# Neural-network predictions for possibly hypothetical materials (not simulated directly)

amorphous Si76Zr16B8 oxynitride with 55% N / ML-r2SCAN+rVV10 (remark: a learned potential made the glass) / average bond distance: 1.78 Å
a-Hf0.64La0.28Si0.08O1.86 / ML-r2SCAN+rVV10 (remark: a learned potential made the glass) / average bond distance: 2.21 Å
a-Si0.48Hf0.2Ga0.2Li0.12O1.72 / ML-r2SCAN+rVV10 (remark: a learned potential made the glass) / average bond distance: 1.84 Å
amorphous Y52Ta45Zr3 oxide / ML-r2SCAN+rVV10 (remark: a learned potential made the glass) / average bond distance: 2.17 Å
a-ZrCaOxNy (Zr:Ca = 56:44, O:N = 61:39) / ML-r2SCAN+rVV10 (remark: a learned potential made the glass) / average bond distance: 2.27 Å
amorphous Sb30As14Se17P39 / ML-r2SCAN+rVV10 (remark: a learned potential made the glass) / average bond distance: 2.52 Å
amorphous Si68B20La12 oxide / ML-r2SCAN+rVV10 (remark: a learned potential made the glass) / average bond distance: 1.75 Å
a-Sn0.87Zr0.13O2 / ML-r2SCAN+rVV10 (remark: a learned potential made the glass) / average bond distance: 2.08 Å
a-Ta0.51Lu0.49O2.01 / ML-r2SCAN+rVV10 (remark: a learned potential made the glass) / average bond distance: 2.12 Å
amorphous Si65Co25Y10 oxide / ML-r2SCAN+rVV10 (remark: a learned potential made the glass) / average bond distance: 1.80 Å
a-Hf0.8Y0.11Si0.09O1.945 / ML-r2SCAN+rVV10 (remark: a learned potential made the glass) / average bond distance: 2.10 Å
amorphous Mo78Zr15P7 oxynitride with 22% N / ML-r2SCAN+rVV10 (remark: a learned potential made the glass) / average bond distance: 2.00 Å